ML estimates for known or invented materials (not simulated directly).

I-42d SiO<sub>2</sub>(110) with a P-3m1 Tm<sub>2</sub>O<sub>2</sub>S(01-11) overlayer
functional: ML-r2SCAN+rVV10 with HSE06 band edges
remark: 4f levels left out
valence band offset ΔE<sub>v</sub> (positive if lower in SiO<sub>2</sub>): 2.82 eV

C2/c Lu2SiO5(10-1) on Fm-3m ScN(100)
functional: ML-r2SCAN+rVV10 with HSE06 band edges
valence band offset ΔE<sub>v</sub> (positive if lower in ScN): -3.32 eV

Fm-3m Na<sub>2</sub>Se(110) with a Pmn2<sub>1</sub> Ag<sub>3</sub>PS<sub>4</sub>(010) overlayer
functional: ML-r2SCAN+rVV10 with HSE06 band edges
valence band offset ΔE<sub>v</sub> (positive if lower in Na<sub>2</sub>Se): 0.33 eV

R-3m Si<sub>4</sub>As<sub>2</sub>Te<sub>7</sub>(0001) with a R-3m Bi<sub>2</sub>Te<sub>2</sub>S(0001) overlayer
functional: ML-r2SCAN+rVV10 with HSE06 band edges
valence band offset ΔE<sub>v</sub> (positive if lower in Si<sub>4</sub>As<sub>2</sub>Te<sub>7</sub>): -0.83 eV

Pm-3m LaAlO<sub>3</sub>(110) with an Amm2 BaTiO<sub>3</sub>(100) overlayer
functional: ML-r2SCAN+rVV10 with HSE06 band edges
valence band offset ΔE<sub>v</sub> (positive if lower in LaAlO<sub>3</sub>): 0.33 eV

LaCrO3 (100) on a ZnAs2 (010) substrate
functional: ML-r2SCAN+rVV10 with HSE06 band edges
valence band offset ΔE<sub>v</sub> (positive if lower in ZnAs<sub>2</sub>): -2.38 eV

P-43m Cu<sub>3</sub>NbSe<sub>4</sub>(110) with a R-3m Ba<sub>3</sub>Nb<sub>2</sub>O<sub>8</sub>(01-12) overlayer
functional: ML-r2SCAN+rVV10 with HSE06 band edges
valence band offset ΔE<sub>v</sub> (positive if lower in Cu<sub>3</sub>NbSe<sub>4</sub>): -2.54 eV

F-43m BeS(100) with a P6<sub>3</sub>/mmc MoSe<sub>2</sub>(0001) overlayer
functional: ML-r2SCAN+rVV10 with HSE06 band edges
valence band offset ΔE<sub>v</sub> (positive if lower in BeS): 0.56 eV

Fddd BaAu<sub>2</sub>P<sub>4</sub>(001) with a P4/nmm PrOI(001) overlayer
functional: ML-r2SCAN+rVV10 with HSE06 band edges
remark: 4f levels left out
valence band offset ΔE<sub>v</sub> (positive if lower in BaAu<sub>2</sub>P<sub>4</sub>): -1.91 eV

P-3m1 Sm<sub>2</sub>O<sub>2</sub>S(01-11) with a R3c LiTaO<sub>3</sub>(11-20) overlayer
functional: ML-r2SCAN+rVV10 with HSE06 band edges
remark: 4f levels left out
valence band offset ΔE<sub>v</sub> (positive if lower in Sm<sub>2</sub>O<sub>2</sub>S): -2.05 eV

Fm-3m ThO<sub>2</sub>(111) with an I-4 ZnAl<sub>2</sub>Se<sub>4</sub>(001) overlayer
functional: ML-r2SCAN+rVV10 with HSE06 band edges
valence band offset ΔE<sub>v</sub> (positive if lower in ThO<sub>2</sub>): 1.99 eV

Fm-3m Li<sub>2</sub>Te(111) with a P-42m AgIn<sub>5</sub>Se<sub>8</sub>(001) overlayer
functional: ML-r2SCAN+rVV10 with HSE06 band edges
valence band offset ΔE<sub>v</sub> (positive if lower in Li<sub>2</sub>Te): -1.05 eV

P41212 SiO2(100) on P21/c Ca3WO6(010)
functional: ML-r2SCAN+rVV10 with HSE06 band edges
valence band offset ΔE<sub>v</sub> (positive if lower in Ca<sub>3</sub>WO<sub>6</sub>): -1.02 eV

Fd-3m Ge(110) with a P6<sub>3</sub>/mmc CaIn<sub>2</sub>P<sub>2</sub>(10-12) overlayer
functional: ML-r2SCAN+rVV10 with HSE06 band edges
valence band offset ΔE<sub>v</sub> (positive if lower in Ge): -0.03 eV

Fm-3m Li3Sb(100) on C2/c Ta2O5(100)
functional: ML-r2SCAN+rVV10 with HSE06 band edges
valence band offset ΔE<sub>v</sub> (positive if lower in Ta<sub>2</sub>O<sub>5</sub>): 4.75 eV

Cmc2<sub>1</sub> Bi<sub>2</sub>GeO<sub>5</sub>(100) with a Pm-3m CsCl(110) overlayer
functional: ML-r2SCAN+rVV10 with HSE06 band edges
valence band offset ΔE<sub>v</sub> (positive if lower in Bi<sub>2</sub>GeO<sub>5</sub>): -0.24 eV